Surrogate-model predictions

ML-predicted HSE06 predicts that lithium substituting for titanium paired with a titanium atom at an interstitial site in rutile TiO2 has a neutral-state association energy of 8.8 eV.
surrogate HSE06 predicts that the In-on-Ga substitution paired with the Cu_i defect at nearest-neighbour distance in alpha-GaN has a Fermi-level-dependent binding energy at the conduction band's bottom of 0.18 eV.
estimated HSE06 predicts that interstitial F next to interstitial N in germanium has a binding energy for E_F pinned at the valence band's top of 1.08 eV.
ML-predicted HSE06 gives a single K interstitial in the first coordination shell of the P_In substitutional defect in cubic InP (F-43m) a binding energy of the complex formed via P_In(0) + K_i(+1) → P_In–K_i(+1) of 0.47 eV.
estimated HSE06 predicts that B on the Si site next to Na in place of one Si atom in alpha-quartz SiO2 has an equilibrium binding energy at mid-gap of 0.15 eV.
estimated HSE06 predicts that Si on the O site paired with interstitial Li in baddeleyite-type HfO2 has a neutral-state association energy of 2.75 eV.
surrogate HSE06 gives the In_Zr-F_i pair in monoclinic ZrO2 a binding energy, neutral complex from neutral partners of 1.46 eV.
surrogate HSE06 gives a Li_i interstitial beside a B_Si substitution in β-Si3N4 a binding energy for all-neutral constituents of 5.48 eV.
ML-HSE06 gives the nearest-neighbour configuration of N on the Si sublattice and Pd at a site normally held by Si in diamond cubic Si (Fd-3m) a binding energy (Fermi level at mid-gap) of 1.55 eV.
ML-predicted HSE06 gives the F_O-Ta_Ga pair in InGaZnO4 (P2/m) (an ordered alloy) a Fermi-level-dependent binding energy at mid-gap of -0.74 eV.
ML-predicted HSE06 predicts that Na on W's site next to Si on W's site in 2H-WS2 (P63/mmc) has a Fermi-level-dependent binding energy at mid-gap of 0.7 eV.
estimated HSE06 predicts that Hf on Sc's site next to Sn on Sc's site in cubic Sc2O3 (Ia-3) has a pair binding energy for a Fermi level at the conduction band's bottom of 0.14 eV.
ML-HSE06 predicts that the La_B substitutional defect as a nearest neighbour of one Mg atom in place of a host B atom in BN (F-43m) has a binding energy when E_F lies at mid-gap of 0.12 eV.
ML-estimated HSE06 gives a complex of F at a C site and K in place of one C atom in C (Fd-3m) a defect-pair binding energy for F_C(+1) + K_C(+1) → F_C–K_C(+2) of 5.88 eV.
estimated HSE06 predicts that C on O's site next to Na on Al's site in corundum (Al2O3) has an energy lowering upon pairing, C_O(-2) + Na_Al(-2) → C_O–Na_Al(-4) of -1.35 eV.
estimated HSE06 predicts that Cl on N's site next to Ge on Al's site in wurtzite AlN (P63mc) has a charge-neutral pair binding energy of 2.43 eV.
estimated HSE06 gives the Be_Hf-N_O pair in hafnon, HfSiO4 a neutral complex dissociation energy of 3.23 eV.
ML-estimated HSE06 gives N at an O site next to substitutional Y on the Sn sublattice in rutile SnO2 a binding energy (positive if they attract) (between neutral defects) of 0.48 eV.
ML-predicted HSE06 predicts that Cl on the C site beside a Bi atom occupying a Si site in 4H-SiC has a binding energy associated with Bi_Si(-1) + Cl_C(+1) → Bi_Si–Cl_C(0) of 1.65 eV.
ML-predicted HSE06 gives a Ni atom at an interstitial site beside Li replacing a Ga atom in monoclinic Ga2O3 a binding energy of the neutral pair of 5.77 eV.
surrogate HSE06 gives the Li interstitial adjacent to the P-on-Mg substitution in rock-salt MgO a binding energy (positive if they attract) (Fermi level at the conduction band's bottom) of 2.15 eV.
estimated HSE06 predicts that a single Sn atom replacing Zr directly beside substitutional Al on the Zr site in zircon, ZrSiO4 has a binding energy (positive if they attract) (Fermi level at mid-gap) of 0.07 eV.
ML-estimated HSE06 gives the first-neighbour pair formed by one Na atom in place of a host Si atom and an empty N lattice site in sinoite (Si2N2O) a binding energy associated with Na_Si(-3) + v_N(-1) → Na_Si–v_N(-4) of -0.6 eV.
ML-estimated HSE06 predicts that the As_La-Zn_La complex in A-La2O3 has a binding energy of the neutral pair of 1.79 eV.